Predictions of a model fitted to DFT for possibly hypothetical materials

ML-r²SCAN with hybrid band edges gives the amorphous Tm$_{0.9}$Al$_{0.1}$O$_{1.67}$Nb$_{0.19}$/4H-SiC heterojunction (remark: a learned potential made the glass; this method failed a lab check; 4f levels left out) an electron tunneling barrier of 0.0 eV.
ML-r²SCAN with hybrid band edges gives the amorphous Sn$_{x}$Si$_{1-x}$O$_{2}$ (x = 0.8)/single-layer tungsten diselenide heterojunction (remark: a learned potential made the glass; this method failed a lab check) an electron tunneling barrier of -1.7 eV.
ML-r²SCAN with hybrid band edges predicts that amorphous Hf0.8Si0.2O1.45N0.36 on AlGaAs2 (remark: a learned potential made the glass; this method failed a lab check) has an electron tunneling barrier of 1.2 eV.
ML-r²SCAN with hybrid band edges gives the amorphous magnesium metasilicate/silicon heterojunction (remark: a learned potential made the glass; this method failed a lab check) an electron tunneling barrier of 2.2 eV.
ML-r²SCAN with hybrid band edges predicts that amorphous Ti0.6Sn0.4O2 on GaN (remark: a learned potential made the glass; this method failed a lab check) has an electron tunneling barrier of 0.4 eV.
ML-r²SCAN with hybrid band edges gives the amorphous Ti$_{0.9}$Lu$_{0.1}$O$_{1.95}$/single-layer molybdenum ditelluride heterojunction (remark: a learned potential made the glass; this method failed a lab check) an electron tunneling barrier of 0.0 eV.
ML-r²SCAN with hybrid band edges predicts that the amorphous Ga$_{0.7}$Zn$_{0.3}$O$_{1.16}$N$_{0.13}$/single-layer tungsten disulfide heterojunction (remark: a learned potential made the glass; this method failed a lab check) has an electron tunneling barrier of -0.1 eV.
ML-r²SCAN with hybrid band edges predicts that the amorphous Nb$_{0.9}$Zr$_{0.1}$O$_{2.45}$/InGaAs$_{2}$ heterojunction (remark: a learned potential made the glass; this method failed a lab check) has an electron tunneling barrier of 1.5 eV.